# Values estimated by a neural network (not first-principles results)

| compound | symmetry | theory | plasma frequency [eV] |
|---|---|---|---|
| SrBa₆Mg₆ intermetallic | No. 71 | ML-DFT (r2SCAN) | 2.26 |
| ZrV3Re6Sn2Au2 | P4/nmm | ML-DFT (r2SCAN) | 2.96 |
| SrLa₂Rh₉ intermetallic | No. 166 | ML-DFT (r2SCAN) | 3.37 |
| MoCo₄Ga₃ intermetallic | No. 47 | ML-DFT (r2SCAN) | 3.31 |